Machine-learning estimates, not calculations

## theta-aluminum(III) oxide [No. 12], vacant Al site complexed with interstitial vanadium
ML-predicted HSE results
remark: shallow levels aren't counted
(+1/+2) thermodynamic transition level above the valence band edge: 0.35 eV